Surrogate-model predictions

| crystal | symmetry | system | method | remark | result |
|---|---|---|---|---|---|
| o-hafnium oxide | No. 29 | (C_{O} + Coᵢ) complex | estimated HSE06 | shallow levels aren't counted | (7+/8+) level relative to the valence band maximum 1.78 eV |
| silicon carbide | No. 186 | diffusion of the Mo_{Si}-V_{Si} complex, 4H, q=-2 | ML-estimated r²SCAN | - | migration barrier 3.84 eV |
| IGZO | No. 10 | (Y_{Zn} + V_{In}) complex, ordered alloy structure | ML-predicted HSE06 | - | complex binding energy for (Y_{Zn}–V_{In})⁻ from Y_{Zn}⁺ + V_{In}²⁻ (energy released on pairing) 0.97 eV |
| cuprite (cuprous oxide) | - | (Mn_{Cu} + Re_{Cu}) complex | ML-predicted HSE06 | - | complex binding energy for (Mn_{Cu}–Re_{Cu})⁺ from Mn_{Cu}⁰ + Re_{Cu}⁺ (energy released on pairing) 0.41 eV |